ML estimates for possibly hypothetical materials:

La5Al48Si21 [P4/m, tetragonal] by ML-DFT-r2SCAN => formation energy with spin-orbit coupling -0.1 eV/atom
NaSmS2 [R-3m, rhombohedral] by ML-DFT-r2SCAN => elastic constant (C44) 28 GPa
Mg3In2S6 [R3, rhombohedral] by ML-r2SCAN+rVV10 and r2SCAN => hole polaron mass 3.3 m_e
KCaBe3F9 [I-4], at 300 K by ML-DFT-r2SCAN => median lifetime (heat carriers) 2.3 ps
Ca2MgZn4CdSe8 [I-42m, tetragonal] by ML-r2SCAN+rVV10 and r2SCAN => strongest infrared line 236 cm-1
MnCrSbO6 [P312] by ML-r2SCAN+U shifted to the HSE06 gap => birefringence at 589 nm 0.12
Nb2CuPd [C2/m, monoclinic] by ML-DFT-r2SCAN => interband ε2 (0.75 eV) 59
GdAs2 [Fm-3m] by ML-DFT-r2SCAN => colour CIELAB (L*) 73
InGaWO6 [P-31c, trigonal] by ML-DFT-r2SCAN => vibrational free energy (298 K) 44 meV/atom
Ga(010) on SrMoO4(112) (scheelite structure) by ML-r2SCAN+rVV10 (remark: this method failed a lab check) => contact angle 122 degrees
Mg13Se7S6 [R-3, rhombohedral], substitutional silver impurity at the sulfur site by ML-DFT-HSE06 (remark: further charges may be stable) => transition level below conduction band (+1/0) 0.9 eV
BaPtF6 [R-3] by ML-DFT-r2SCAN => electron Frohlich coupling 10
Ba3ZnPa2O9 [P-3m1, trigonal] by ML-r2SCAN + spin-orbit coupling => conduction spin splitting 0 meV
La2IrCuSi4 [Amm2, orthorhombic] by ML-DFT-r2SCAN => interband ε2 (1.25 eV) 26
LuCoGe3 [Cmmm, orthorhombic] by ML-DFT-r2SCAN => interband ε2 (1.25 eV) 16
TmHfNbAl2Rh2 [Fm-3m, cubic] by ML-DFT-r2SCAN => mean interband ε2 from 800 to 2500 nm 35